Machine-learning estimates, not calculations

ML-predicted r2SCAN+rVV10 gives a hexagonal Ta2GaC(0001)/trirutile MgSb2O6(101) junction (remark: this method failed a lab check: work of separation) a work of separation of 3.6 J/m².